Machine-learning estimates, not calculations

P-3m1 SiTe2(10-10) on I41/amd Mo2N(101)
functional: estimated r2SCAN+rVV10
work of separation: 3.3 J/m²

Fm-3m AcH2(110) on P63/mmc AgAlO2(10-10)
functional: estimated r2SCAN+rVV10
remark: this method failed a lab check: work of separation
work of separation: 1.6 J/m²